Estimates only: a machine-learned model predicted what each named method would give, and no value below is a calculation or measurement. Some random noise has been added.

For the 1NN complex of P occupying one Ga site with interstitial B in Ga2O3, the ML-HSE06 neutral binding energy (referenced to the two isolated neutral defects, positive if pairing is favoured) is 0.35 eV.
Density functional theory with ML-r2SCAN+rVV10 puts the relaxed work of separation (impurity left on the energetically preferred surface) for anti-rutile-type Ti2N(110) covered first with H impurities at 4.8e14 cm⁻² and then with NiAl(110) (remark: this method has passed no lab check, and failed one on pairs that react) at about 2.2 J/m2.
The pair dissociation energy (energy needed to split the neutral pair into isolated neutral defects) obtained with ML-HSE06 for the nearest-neighbour pair of the Se-on-Si substitution and one P atom in place of a host Ge atom in SiGe, ordered as zinc blende (the real alloy is random) is about 0.4 eV.
The ML-HSE06 data give the defect-defect binding energy for 4H-SiC containing an extra Hf atom between lattice sites and the S_C substitutional defect as nearest neighbours (remark: all defects neutral) as about 0.2 eV.
The ML-r2SCAN segregation energy (best interface site versus semiconductor bulk, negative values favour pile-up) for Mg occupying one Si site at the buried interface of Au-covered Si(111) (remark: an idealized interface) is -4.14 eV.
The neutral-pair binding energy (positive when the pair is more stable than its separate neutral parts) that ML-HSE06 assigns to the In-on-Ge substitution adjacent to the Mn interstitial in SiGe is about 1.5 eV.
For the relaxed separation energy per unit area of the Ag(001)/WSi2(001) (molybdenum disilicide structure) interface after the addition of 1.2e15 atoms/cm² of Cl (remark: this method has passed no lab check, and failed one on pairs that react), ML-r2SCAN+rVV10 yields 1.3 J/m2.
Note that the ML-r2SCAN segregation energy (energy change on moving the dopant from inside the semiconductor to its most stable interface site) for an extra S atom between lattice sites at the boundary between Si(110) and a film of Cr3Si (A15) (remark: an idealized interface) is -3.1 eV.
Evaluating the work of separation (relaxed, with the impurity staying on whichever surface gives the lower energy) for a layer of Sr(111) on a substrate of W-ended WC(0001) (tungsten carbide structure) with 0.86 ML of H sandwiched between them (remark: not checked against measurements) with ML-r2SCAN gives 1.95 J/m².
According to ML-HSE06, the neutral-interstitial binding energy for the complex formed when a single Hf interstitial joins a vacancy decorated with one Se on adjacent substitutional sites in silicon equals 3.0 eV.
Next is a single Co interstitial in the first coordination shell of the P_Zr substitutional defect in Hf0.5Zr0.5O2 in hafnia's polar orthorhombic form, with Hf and Zr in alternate (001) planes (remark: all defects neutral), where ML-HSE06 puts the defect-defect binding energy at 3.0 eV.
The ML-HSE06 value of the pair dissociation energy (energy needed to split the neutral pair into isolated neutral defects) for a single H atom replacing Si next to a single Ru interstitial in SiGe (F-43m) is 2.7 eV.
Property: relaxed adhesion energy (work per area to split the interface, minimized over which surface keeps the impurity); system: Re(0001) on TiO2(101) (rutile structure) with 7.0e14 H atoms per square centimetre between them (remark: not checked against measurements); ML-r2SCAN value: 1.20 J/m².
What does ML-r2SCAN give for the segregation energy (energy change on moving the dopant from inside the semiconductor to its most stable interface site) of the Pt interstitial at the boundary between Ge(001) and a film of amorphous PrYO3 (remark: an idealized interface; a learned potential made the glass)? -1.6 eV.
In ML-r2SCAN, the segregation energy per atom (most stable interface position minus a position inside the semiconductor) associated with one Cu atom in an interstitial position at the buried interface of amorphous Al2O3-covered Si(001) (remark: an idealized interface; a learned potential made the glass) is -0.42 eV.
The ML-HSE06 number for the neutral-state binding energy of La substituting for Ti and Ag at an interstitial site in adjacent positions in the TiO2 (P42/mnm) lattice is about 2.8 eV.
